Estimates for ideal, clean interfaces

We ran ML-estimated r²SCAN+rVV10 on the Ta2Ni (211)/BaMoO3 (111) interface and found that its separation work is 3.6 J m⁻².
When the ZrRu (100)/Be (0001) interface is calculated with ML-estimated r²SCAN+rVV10, the separation work is 4.3 J m⁻².
When Im-3m Na(111) on P-4m2 AlInAs2(100) [zincblende (110)] is calculated with ML-estimated r²SCAN+rVV10 (remark: this method failed a lab check: work of separation), the separation work is 1 J m⁻².
We ran ML-estimated r²SCAN+rVV10 on Pm-3m ThTe(110) on P63/mmc Tm(0001) and found that its separation work is 2 J m⁻².
We ran ML-estimated r²SCAN+rVV10 on P63/mmc Co(10-10) on Pm-3m UO3(110) (remark: this method failed a lab check: work of separation) and found that its separation work is 1.9 J m⁻².
We ran ML-estimated r²SCAN+rVV10 on Fm-3m Al(110) on P6/mmm AlB2(10-12) and found that its separation work is 1.9 J m⁻².
When the Pt3Ge2 (001)/ZrSi (001) interface is calculated with ML-estimated r²SCAN+rVV10, the separation work is 2.7 J m⁻².
When the LaTe (100)/Ca3PN (110) interface is calculated with ML-estimated r²SCAN+rVV10 (remark: this method failed a lab check: work of separation), the separation work is 0.5 J m⁻².
When the PdCoO2 (01-15)/LaRh2 (111) interface is calculated with ML-estimated r²SCAN+rVV10, the separation work is 3 J m⁻².
When the W5Si3 (101)/CdAs2 (110) interface is calculated with ML-estimated r²SCAN+rVV10 (remark: this method failed a lab check: work of separation), the separation work is 1.8 J m⁻².
We ran ML-estimated r²SCAN+rVV10 on Pm-3m LiTl(110) on Pnma Fe3C(110) and found that its separation work is 1.8 J m⁻².
When the Nb (111)/tetragonal PbTiO3 (100) interface is calculated with ML-estimated r²SCAN+rVV10 (remark: this method failed a lab check: work of separation), the separation work is 2.8 J m⁻².